Q: What does ML-r2SCAN meta-GGA give for La5In2Ga (P-62m)?
A: The interband ε2 (3 eV) is 8.2.

Task: estimate the ML-r2SCAN meta-GGA result for Hf₃MnRh₂ (P4/mmm).
Answer: interband ε2 (3 eV) 15.9

Q: What does ML-r2SCAN meta-GGA give for Sc3IrGa2TiGe2 (Amm2)?
A: The interband ε2 (3 eV) is 17.9.

Q: What does ML-r2SCAN meta-GGA give for Cr₂Mo₂Te₅ (P-1)?
A: The interband ε2 (3 eV) is 15.2.

Task: estimate the ML-r2SCAN+rVV10 result for SrZn2Bi2 (I4/mmm).
Answer: interband ε2 (3 eV) 18.9

Q: What does ML-r2SCAN meta-GGA give for HfTi₂NbC₄ (P2/m)?
A: The interband ε2 (3 eV) is 15.6.

Q: What does ML-r2SCAN meta-GGA give for Ba₅Si₅Sb (P-6m2)?
A: The interband ε2 (3 eV) is 12.5.

Task: estimate the ML-r2SCAN meta-GGA result for HoScHfN₃ (P3m1).
Answer: interband ε2 (3 eV) 1.89

Q: What does ML-r2SCAN meta-GGA give for MgGa₄Ge (P6/mmm)?
A: The interband ε2 (3 eV) is 7.43.

Q: What does ML-r2SCAN meta-GGA give for SrAg5Fe7 (Imm2)?
A: The interband ε2 (3 eV) is 10.2.

Q: What does ML-r2SCAN meta-GGA give for LaCu₅Ga₂ (Immm)?
A: The interband ε2 (3 eV) is 8.0.

Q: What does ML-r2SCAN meta-GGA give for MnZn₄NiSnRu₃ (I4mm)?
A: The interband ε2 (3 eV) is 15.1.

Task: estimate the ML-r2SCAN meta-GGA result for Ba2ScTiO6 (Fm-3m).
Answer: interband ε2 (3 eV) 0.286

Q: What does ML-r2SCAN meta-GGA give for Cu3Ga (Fm-3m)?
A: The interband ε2 (3 eV) is 8.2.

Q: What does ML-r2SCAN meta-GGA give for SrTlSn (Cm)?
A: The interband ε2 (3 eV) is 15.0.

Task: estimate the ML-r2SCAN meta-GGA result for SrAl3InNi (R-3).
Answer: interband ε2 (3 eV) 15.4